Output of a DFT surrogate for possibly hypothetical materials (not calculations)

1. CoGeTeO6 in P42nm, temperature: 300: ML-r2SCAN meta-GGA isotopically pure average lattice thermal conductivity at room temperature (r2SCAN, BTE) 24 W/m-K
2. MgCl2 in No. 58, at 300 K: ML-r2SCAN+rVV10 k_L (no isotope scattering) 5 W/m-K
3. NiFe2O4 in Imma, at 300 K: ML-r2SCAN+U k_L (no isotope scattering) 28 W/m-K
4. TlCuHfS3 in No. 164: ML-r2SCAN+rVV10 isotopically pure average lattice thermal conductivity at room temperature (r2SCAN, BTE) 1.4 W/m-K
5. Sr6SmGdFe2O12 in No. 2, at 300 K: ML-r2SCAN+U k_L (no isotope scattering) 2.2 W/m-K
6. LaRh3O6 in Pnma: ML-r2SCAN meta-GGA isotopically pure average lattice thermal conductivity at room temperature (r2SCAN, BTE) 12 W/m-K
7. BeCdGe2P4 in No. 82: ML-r2SCAN+rVV10 isotopically pure average lattice thermal conductivity at room temperature (r2SCAN, BTE) 22 W/m-K
8. K2BaP4O12 in I-4, at 300 K: ML-r2SCAN meta-GGA k_L (no isotope scattering) 0.9 W/m-K
9. BaCe2MnS5 in I4/mcm, at 300 K: ML-r2SCAN meta-GGA k_L (no isotope scattering) 1.2 W/m-K
10. MoAu3C2O9 in P-1, at 300 K: ML-r2SCAN+rVV10 k_L (no isotope scattering) 2.2 W/m-K
11. CaSeO4 in No. 63: ML-r2SCAN+rVV10 isotopically pure average lattice thermal conductivity at room temperature (r2SCAN, BTE) 5 W/m-K
12. MgAl6SiAs8 in No. 2, at 300 K: ML-r2SCAN+rVV10 k_L (no isotope scattering) 30 W/m-K
13. Ba2TeO5 in C2/c: ML-r2SCAN meta-GGA isotopically pure average lattice thermal conductivity at room temperature (r2SCAN, BTE) 1.7 W/m-K
14. ZnNiRuO4 in No. 44, at 300 K: ML-r2SCAN+U k_L (no isotope scattering) 24 W/m-K
15. Rb2Ca2Pb2Mg3Ge4Se16 in I-42d, temperature: 300: ML-r2SCAN meta-GGA isotopically pure average lattice thermal conductivity at room temperature (r2SCAN, BTE) 0.3 W/m-K
16. ScAl2N3 in No. 38, temperature: 300: ML-r2SCAN meta-GGA isotopically pure average lattice thermal conductivity at room temperature (r2SCAN, BTE) 69 W/m-K
17. Ca2Al2Te2S3 in No. 164, at 300 K: ML-r2SCAN+rVV10 k_L (no isotope scattering) 6 W/m-K
18. SrRh2O4 in No. 62, at 300 K: ML-r2SCAN meta-GGA k_L (no isotope scattering) 19 W/m-K
19. PbCdOI2 in No. 14, at 300 K: ML-r2SCAN meta-GGA k_L (no isotope scattering) 0.6 W/m-K
20. Ca2SiTe4 in No. 148, temperature: 300: ML-r2SCAN meta-GGA isotopically pure average lattice thermal conductivity at room temperature (r2SCAN, BTE) 0.9 W/m-K
21. Ag2LaInS4 in No. 82, at 300 K: ML-r2SCAN meta-GGA k_L (no isotope scattering) 0.5 W/m-K
22. CsLaScFe2Se6 in Ama2, at 300 K: ML-r2SCAN+rVV10 k_L (no isotope scattering) 0.8 W/m-K
23. Na4SeO5 in No. 15, at 300 K: ML-r2SCAN meta-GGA k_L (no isotope scattering) 3.0 W/m-K
24. BiAlO3 in No. 167, at 300 K: ML-r2SCAN meta-GGA k_L (no isotope scattering) 5 W/m-K